Task: estimate the ML-r²SCAN result for Cu3TiSi3 (Cmcm, orthorhombic).
Answer: shear modulus 68 GPa

Task: estimate the ML-r²SCAN+rVV10 with HSE06 band edges result for LaInO3(010) (orthorhombic perovskite structure) with an Au(001) overlayer.
Answer: electron barrier 2.59 eV